Machine-learning estimates, not calculations

{"formula": "HfO2", "sg": "Pca21", "case": "W_Hf substitution next to a V_Hf vacancy", "xc": "estimated HSE06", "remark": "shallow levels aren't counted", "(0/-2) level measured from the valence band maximum [eV]": 1.54}